Output of a DFT surrogate:

Within an ML model of the study of adsorption in HSE06 (starting from r2SCAN's structures), the PdTi2B3(01-11) surface (P-3m1) is found to have an energy of adsorption of CO from the Heyd–Scuseria–Ernzerhof (HSE06) functional of -1.87 eV. Within ML-HSE, Ba4Sb2Se (Cc) is found to have a predicted band gap of 1.56 eV.